Estimates, from a fitted model

# ML-estimated polycrystalline shear modulus [GPa]; ML-estimated atomic volume Ω [Å³]; ML-estimated compression modulus [gigapascals]
Si₀.₉₅Ni₀.₀₅ [Fd3̄m], 55, 18.39, 100
LaAl₀.₁₁Ni₄.₈₉, 60, 14.39, 140
Zr₂Ho, 29.9, 25.7, 68
Cd2RuO4 [I4/mmm], 43.8, 12.62, 150
La₂S₁.₈O₁.₂, 38.2, 21.8, 80
Y₂Sm₅B₆, 43.5, 19.28, 75
AlFe₃N₂ [P6₃/mmc], 85, 9.90, 180
CoNiSe, 41.6, 13.88, 110